Predictions of a model fitted to DFT (not calculations):

Calculations on TiN(100) on a Cu$_2$O(110) substrate with ML-r2SCAN+rVV10 with HSE06 band edges (remark: this method failed a lab check) yield an electron barrier of 0.52 eV. With ML-DFT (r2SCAN), we obtain for Fe2CuGe2 in Pmma (remark: without LO-TO splitting) a highest zone-center phonon of 321 cm⁻¹. Calculations on a Li(100)/ZnSe(100) stack with ML-r2SCAN+rVV10 (remark: this method failed a lab check) yield a work of separation of 1.79 J/m². Calculations on 77.8In$_2$O$_3$–14.8ZnO–4.6Ga$_2$O$_3$–2.8Al$_2$O$_3$ glass (mol%) with ML-DFT (r2SCAN) (remark: a learned potential made the glass) yield a static dielectric constant of 15.6. Calculations on migration of the Eu vacancy in Ca$_3$EuI$_2$N$_2$ in Pm, monoclinic (ion charge: 3, path: the easiest) with ML-r2SCAN on a learned potential's paths yield a migration barrier of 1.93 eV. Calculations on Li on Sr's site in Sr2GeO4 in P21/c with ML-DD-RSH-CAM (remark: further charges may be stable) yield a transition level above valence band (0/-1) of 2.48 eV. With ML-DFT (r2SCAN), we obtain for 66SiO$_2$–34ZrO$_2$ glass (mol%) (remark: a learned potential made the glass) a static dielectric constant of 7.42. With ML-r2SCAN+rVV10, we obtain for K$_2$TeCl$_2$F$_4$ in I4/mmm, tetragonal an electron effective mass of 1.10 electron masses. With an ML model of the study of adsorption in HSE06 (starting from r2SCAN+rVV10's structures), we obtain for Sr$_2$SbTe(10$\bar{1}$4) surface in R$\bar{3}$m, rhombohedral an adsorption energy of S by HSE06 of -0.82 eV. With ML-r2SCAN+rVV10 with HSE06 band edges, we obtain for F-43m ZnS(111)B on C2/c ZrMo2O8(001) a valence offset (film less substrate) of 2.75 eV. Calculations on Er3V15Re2B38 in P-3m1 with ML-DFT (r2SCAN) yield a formation energy of -0.75 eV per atom. With ML-r2SCAN+rVV10, we obtain for 71HfO$_2$–29B$_2$O$_3$ glass (mol%) (remark: a learned potential made the glass) a Young's modulus of 107 GPa. With ML-r2SCAN+rVV10, we obtain for amorphous Fe75Hf25 oxide (remark: a learned potential made the glass) a density of 6.65 g/cm³. Calculations on VCo2Ni in R-3m with ML-r2SCAN, quasi-harmonic to first order yield a mean linear thermal expansion at 300 K by r2SCAN of 10.6 10⁻⁶/K. Calculations on Zn$_{16}$Sb$_2$S$_3$O$_{34}$ in R$\bar{3}$m, rhombohedral with ML-DFT (r2SCAN) yield an estimated band gap of 1.94 eV. Calculations on a VSi$_2$/H-terminated diamond(111) stack with ML-r2SCAN with HSE06 band edges (remark: this method failed a lab check) yield an electron barrier of 4.79 eV. Calculations on Sc$_2$TaCo in Imm2, orthorhombic with ML-DFT (r2SCAN) yield an estimated band gap of 0.00 eV. With ML-DFT (r2SCAN), we obtain for SiPtIn$_5$ in P4/mmm, tetragonal a formation energy of -0.11 eV per atom. With ML-hybrid DFT (HSE06), we obtain for amorphous Ga15Ge15S70 (remark: a learned potential made the glass) an estimated gap without tail states of 2.73 eV. Calculations on amorphous Se16Si15Te69 with ML-r2SCAN+D3 (remark: a learned potential made the glass) yield an estimated gap without tail states of 1.11 eV. Calculations on NaAgPbCl$_4$ in Imma, orthorhombic with ML-r2SCAN+rVV10 yield a hole mass of 2.30 m_e. With ML-DFT-PBEsol, we obtain for ZrSi2-type titanium digermanide(190) surface a surface energy of 1.32 J/m². Calculations on a Pd$_{13}$Te$_3$(100)/Sr$_2$GeSe$_4$(010) stack with ML-r2SCAN+rVV10 (remark: this method failed a lab check) yield a work of separation of 1.31 J/m². Calculations on Ba$_2$InSe$_4$(1$\bar{1}$0) surface in P$\bar{1}$, triclinic (from the bulk band edges) with ML-r2SCAN+rVV10 yield an ionization energy of 4.67 eV. With ML-HSE06+D3, we obtain for Ga$_6$Bi$_7$(SiO$_4$)$_6$Te$_{14}$ in P3, trigonal an estimated band gap of 0.28 eV. With ML-DFT (r2SCAN), we obtain for Sc$_6$ON$_2$ in C2/m, monoclinic a plasma frequency of 2.69 eV. With ML-DFT (r2SCAN), we obtain for NaLiS$_2$O$_7$ in Pmc2$_1$, orthorhombic an electronic permittivity by r2SCAN of 2.21. With ML-DFT (r2SCAN), we obtain for a dilute Ag impurity in rhodium a heat of solution from its element of 1.13 eV. Calculations on a Ti$_3$Pt/AlAs(110) stack with ML-DFT (r2SCAN) yield an interface energy of 0.54 J/m². Calculations on Amm2 La4O4Se3(110) on F-43m ZnS(110) with ML-r2SCAN+rVV10 (remark: this method failed a lab check) yield a work of separation of 0.89 J/m². With ML-DFT (r2SCAN), we obtain for Nb3Al4Te9Au9S9 in C2 (at 300 K) an isotopically pure lattice thermal conductivity of 0.76 W/(m K). With ML-DFT (r2SCAN), we obtain for Y$_3$Cu$_3$P$_4$(10$\bar{1}$7) surface in R$\bar{3}$m, rhombohedral a surface energy of 0.95 J/m².